Estimates for ideal, clean interfaces

P63/mcm Zr5Si3(10-10) on Pm-3m Ti3AlC(100) by surrogate r2SCAN+rVV10 => work of interfacial separation 3.57 J/m^2
LaOF(100) covered by AlGaAs2(112) [zincblende (110)] by surrogate r2SCAN+rVV10 => work of interfacial separation 1.55 J/m^2
TaTe4(100) covered by ScB2(11-20) by surrogate r2SCAN+rVV10 => work of interfacial separation 1.35 J/m^2
MoSi2(101) covered by Fe3Al2Si4(001) by surrogate r2SCAN+rVV10 => work of interfacial separation 3.67 J/m^2
Im-3m Mo(110) on Pnma Ca2GeO4(100) by surrogate r2SCAN+rVV10 (remark: this method failed a lab check: work of separation) => work of interfacial separation 0.83 J/m^2
Ta2C(0001) covered by Hf2Ge(101) by surrogate r2SCAN+rVV10 => work of interfacial separation 4.13 J/m^2
monoclinic MoO2(010) covered by Hf(10-10) by surrogate r2SCAN+rVV10 => work of interfacial separation 4.31 J/m^2
Pnma SrHfO3(001) on P42/mnm SnO2(110) by surrogate r2SCAN+rVV10 => work of interfacial separation 1.28 J/m^2
Co2Al9(011) covered by TiAl(110) by surrogate r2SCAN+rVV10 => work of interfacial separation 3.06 J/m^2
LuPd(110) covered by CoGe(001) by surrogate r2SCAN+rVV10 => work of interfacial separation 3.26 J/m^2
Fm-3m TaC(100) on C2/m Ni3Sn4(20-1) by surrogate r2SCAN+rVV10 => work of interfacial separation 1.72 J/m^2
BaTiF6(01-12) covered by AgCoO2(0001) by surrogate r2SCAN+rVV10 => work of interfacial separation 0.49 J/m^2
film of Fe(110) on Si-ended Mo5Si3(110) by surrogate r2SCAN+rVV10 (remark: this method has passed no lab check, and failed one on pairs that react) => work of separation (WoS) 4.54 J/m^2
I4/mcm Fe2B(101) on R-3m NiBr2(0001) by surrogate r2SCAN+rVV10 (remark: this method failed a lab check: work of separation) => work of interfacial separation 0.28 J/m^2
KBr(100) covered by Y2Ge2O7(001) by surrogate r2SCAN+rVV10 => work of interfacial separation 0.59 J/m^2
Cmcm CrB(010) on P-6m2 MoP(10-11) by surrogate r2SCAN+rVV10 => work of interfacial separation 4.53 J/m^2